Ra4Sr6Sc5Ti5O30 (space group I-4) / ML-r²SCAN / ωp: 1.04 eV
ZrGa2Ge2 (space group P-3m1) / ML-r²SCAN / ωp: 4.72 eV